# Learned estimates of DFT results (not simulated directly)

Q: What does ML-r2SCAN+U give for Au9 Ni4 O24 Pt3 (Cmc2₁, No. 36)?
A: The bulk elastic modulus is 130 GPa.

Q: What does ML-r2SCAN+rVV10 give for non-crystalline Sn₃Se₈₆S₁₁ (remark: a learned potential made the glass)?
A: The elastic modulus is 11.5 GPa.

Q: What does ML-r2SCAN+rVV10 give for non-crystalline (HfO₂)₀.₇₈₈(Y₂O₃)₀.₂₁₂ (remark: a learned potential made the glass)?
A: The elastic modulus is 136 GPa.

Task: estimate the ML-r2SCAN with HSE06 band edges result for interstitial S in SrCa5S6 (C2/m) (in the growth that favours it most) (remark: further charges may be stable).
Answer: formation energy (E_F = E_g/2) 1.84 eV

Task: estimate the ML-r2SCAN with HSE06 band edges result for Sm on Ga's site in Ga2S3 (P61) (in the growth that favours it most) (remark: further charges may be stable).
Answer: formation energy (E_F = E_g/2) 1.49 eV

Q: What does an ML model of a learned potential give for non-crystalline Ta₀.₅₅Al₀.₄₅O₁.₈₁₃N₀.₁₅₈?
A: The density is 5.74 g/cc.

Q: What does ML-r2SCAN+rVV10 with HSE06 band edges give for a cubic Na₂Se(111)/trigonal CaMg₂Bi₂(0001) heterostructure?
A: The valence band discontinuity ΔE_v (positive if higher in Na₂Se) is -2.80 eV.

Q: What does ML-HSE06 with spin–orbit coupling give for the AlAs–InGaAs (31.25% In) heterointerface (substrate: GaP(001)) (remark: this method failed a lab check)?
A: The conduction band discontinuity ΔE_c (positive if higher in In₀.₃₁₂₅Ga₀.₆₈₇₅As) is 0.06 eV.

Task: estimate the ML-r2SCAN+rVV10 with HSE06 band edges result for I-42m Ag2ZnSnS4(001) on Pnma YCuS2(101).
Answer: valence band discontinuity ΔE_v (positive if higher in Ag₂ZnSnS₄) 0.21 eV

Q: What does ML-r²SCAN give for Cu2 O5 U1 (Pnma, No. 62)?
A: The formation energy per atom is -1.97 eV atom⁻¹.

Q: What does ML-r²SCAN give for the (112̄0) H1 O4 P1 Ti1 surface (R3̄, No. 148) (from the bulk band edges)?
A: The E_vac − E_VBM is 8.12 eV.

Q: What does ML-r2SCAN+rVV10 give for Hf1 Rb3 S6 Y2 (C2/m, No. 12)?
A: The Drude plasma energy ħΩ_p is 2.20 eV.

Q: What does ML-r²SCAN give for PtO(SeO4) (C2/c)?
A: The ε(0) is 10.5.

Task: estimate the ML model of the study of adsorption in HSE06+D4 (starting from r2SCAN's structures) result for the (011̄3) Co4 Fe1 Ga1 surface (P3m1, No. 156).
Answer: ΔE_ads of S (HSE06-D4) -2.43 eV

Task: estimate the ML-r²SCAN result for La3MoSi6O18 (P3).
Answer: bulk elastic modulus 84 GPa

Task: estimate the ML-HSE06 result for Cu1 Ge3 Mg1 N5 (P2₁, No. 4).
Answer: estimated bandgap 2.08 eV